Output of a DFT surrogate for possibly hypothetical materials (not calculations):

Calculations on YMn3Al2Cu6Pt4 (P-3m1) with ML-DFT-r2SCAN yield a spin polarisation of the current of 23 %. With ML-DFT-r2SCAN, we obtain for ZnPd₅Sc₂ (Pbam) a magnetization M of 0.00 μ_B/atom. Calculations on Sc₂YH₆ (P6/mmm) with ML-DFT-r2SCAN yield a lowest bare plasma energy over all polarisations of 3.4 eV. Calculations on SrTm2ZrO6 (R3) with ML-DFT-r2SCAN yield a largest longitudinal component of the piezoelectric stress tensor in any direction of 0.6 C/m2. With ML-DFT-r2SCAN, we obtain for SnNi₃Ge₄ (R3̄m) an atomic volume of 16 Å³ per atom. Calculations on AlCoIr₂ (I4/mmm) with ML-DFT-r2SCAN yield an intensity reflection coefficient at 550 nm of 53 %. With ML-r²SCAN+rVV10 shifted to the HSE06 gap, we obtain for ScHI₂ (R3m) a Δn at 589 nm of 0.14. Calculations on NbGe2F6 (P1) with ML-r²SCAN+U and HSE06 yield a maximum clamped-film piezoelectric constant e31,f of 0.5 C/m2. Calculations on VFeCoO₄ (C2/m) with ML-DFT-HSE06 yield a linear birefringence of 0.13. Calculations on Li₆Si₂O₇ (P2₁/c) with ML-DFT-HSE06 yield a reflectance R (hν < Eg) of 0.049. Calculations on Ba2TeO (P3m1) with ML-r²SCAN+rVV10 yield a spacing of the two lowest CBs of 1.6 eV. Calculations on Rh₂AcB₂C (I4/mmm) with ML-DFT-r2SCAN yield a visible light transmittance of a 10 nm film of 25 %. With ML-DFT-r2SCAN, we obtain for AuCo₂₆K₃ (P1̄) a saturation magnetisation μ_0M_s of 1.33 T. With ML-DFT-r2SCAN, we obtain for Mn₃Al₂BSb₃Pt₂₄ (P3m1) a Re(ε) at 633 nm of 2. Calculations on In₂RuNi₃Zr₂ (P4̄m2) with ML-DFT-r2SCAN yield a DOS at the Fermi level of 0.52 per eV per atom. With ML-DFT-r2SCAN, we obtain for NiCaSb (P4/nmm) a volume-specific absorption cross-section σ_abs/V of a small sphere in H₂O (700–1350 nm) of 13 μm²/μm³.